Neural-network predictions for known or invented materials (not first-principles results).

With ML-DFT (r2SCAN), we obtain for a neutral vacant Ni site (Va$_\text{Ni}$) in Co3 Ge4 Ni1 (space group P$\bar{4}$m2) (μ_Ni at the Ni-rich limit) a formation energy E$_f$ of 0.97 eV. Calculations on a neutral vacant Ti site (Va$_\text{Ti}$) in In1 Rh2 Ti1 (space group I4/mmm) (μ_Ti at the Ti-rich limit) with ML-DFT (r2SCAN) yield a formation energy E$_f$ of 2.83 eV. With ML-DFT (r2SCAN), we obtain for a neutral vacant Ni site (Va$_\text{Ni}$) in Ni1 Si2 Ti2 (space group C2/m) (μ_Ni at the Ni-rich limit) a formation energy E$_f$ of 1.92 eV. With ML-DFT (r2SCAN), we obtain for a neutral Mn vacancy in HfNbMn (space group I4mm) (Mn-rich) a formation energy E$_f$ of 1.62 eV. Calculations on a neutral Ag vacancy in Ag2GeTe2Se (space group Cmc21) (Ag-rich) with ML-r2SCAN+rVV10 yield a formation energy E$_f$ of 0.22 eV. With ML-DFT (r2SCAN), we obtain for a neutral vacant Re site (Va$_\text{Re}$) in Fe10 Re1 (space group Fd$\bar{3}$m) (μ_Re at the Re-rich limit) a formation energy E$_f$ of 1.72 eV. Calculations on a neutral vacant Si site (Va$_\text{Si}$) in La1 Ru2 Si2 (space group I4/mmm) (μ_Si at the Si-rich limit) with ML-DFT (r2SCAN) yield a formation energy E$_f$ of 4.66 eV. With ML-DFT (r2SCAN), we obtain for a neutral vacant Au site (Va$_\text{Au}$) in Au1 Ba1 In4 (space group Cmcm) (μ_Au at the Au-rich limit) a formation energy E$_f$ of 1.25 eV. Calculations on a neutral vacant Ni site (Va$_\text{Ni}$) in Ge7 Ni4 Y3 (space group P4/nmm) (μ_Ni at the Ni-rich limit) with ML-DFT (r2SCAN) yield a formation energy E$_f$ of 1.10 eV. With ML-DFT (r2SCAN), we obtain for a neutral vacant O site (Va$_\text{O}$) in As2 Mg1 O5 (space group P$\bar{1}$) (μ_O at the O-rich limit) a formation energy E$_f$ of 2.44 eV. Calculations on a neutral vacant O site (Va$_\text{O}$) in B2 Fe5 O12 Rh1 (space group P2$_1$/m) (μ_O at the O-rich limit) with ML-r2SCAN+U yield a formation energy E$_f$ of 3.49 eV. With ML-r2SCAN+rVV10, we obtain for a neutral In vacancy in F2In3 (space group P63/mmc) (In-rich) a formation energy E$_f$ of 0.26 eV.